Predictions of a model fitted to DFT for real and hypothetical materials (not calculations)

According to ML-r2SCAN on a learned potential's paths, interstitial rhodium (Rh_{i}) diffusion in YRhMg (space group Cmcm, #63) (path: the easiest) has a diffusion barrier of 0.77 eV.
According to ML-r2SCAN+rVV10, As19Ge44Se37 glass (remark: a learned potential made the glass) has a density of 4.80 g/cm^3.
According to ML-hybrid DFT (HSE06), Ca2Mg2(HfN2)N2 (space group R-3m, #166) has an estimated VBM–CBM gap of 2.22 eV.
According to ML-HSE06 + SOC, Si0.15625Ge0.8125Sn0.03125/Si0.46875Ge0.53125 on Si0.75Ge0.25(110) (remark: this method failed a lab check) has a barrier height for holes going from Si0.15625Ge0.8125Sn0.03125 to Si0.46875Ge0.53125 of 0.41 eV.
According to ML-DFT (r2SCAN), GaP(001) covered by TaSn2 has an areal energy density of the interface of 0.94 J/m2.
At the ML-DFT (r2SCAN) level, Ca2PN3 (space group Cmc21, #36) shows a high-frequency relative permittivity of 4.54.
At the ML-DFT (r2SCAN) level, SrSnF4 (space group P21/m, #11) shows a mh* of 2.42 mₑ.
According to ML-DFT (r2SCAN), HfSeS (space group R3m, #160) has an estimated VBM–CBM gap of 1.09 eV.
According to ML-DFT (r2SCAN), Pt5As2 (space group C2/m, #12) has a heat of formation of -0.21 eV atom⁻¹.
According to ML-r2SCAN+U, CsCaCrF6 (space group Pnnm, #58) has a heat of formation of -3.51 eV atom⁻¹.
At the ML-HSE06 + SOC level, In0.1875Al0.375Ga0.4375N/Al0.6875Ga0.3125N on Al0.1875Ga0.8125N(0001) (remark: this method failed a lab check) shows a barrier height for holes going from In0.1875Al0.375Ga0.4375N to Al0.6875Ga0.3125N of 0.41 eV.
At the ML-DFT (r2SCAN) level, Mg2Rh4SnGe (space group P2, #3) shows a heat of formation of -0.60 eV atom⁻¹.